Machine-learning estimates for known or invented materials

Calculations on Al4SeSO4 (space group C2, no. 5) with ML-DFT (r2SCAN) yield a r2SCAN electronic dielectric constant of 3.44.